Estimates, from a fitted model

# ML-estimated formation enthalpy [eV/atom]; ML-estimated volume per atom [Å³]
SrPu2I2Br8, -1.82, 34
Ac2AsH2Cl, -1.49, 22
ThWSb3, -0.47, 25
U2Si3P, -0.66, 18.6
NpIn5Sn3Nb, -0.22, 24
U3O5, -3.53, 14.5
ThSeGa, -1.35, 24
ThNi3, -0.40, 15.5